# Estimates from a network trained on simulations for possibly hypothetical materials (not simulated directly)

We ran ML-r2SCAN+rVV10 shifted to the HSE06 gap on K₂Sc₂PaTe₆ (C2/m) and found that its onset of direct absorption at 10 per μm is 2.89 eV. We ran ML-r2SCAN shifted to the HSE06 gap on Zr(Se₂O₅)(SeO₄) (Cc) and found that its onset of direct absorption at 10 per μm is 5.33 eV.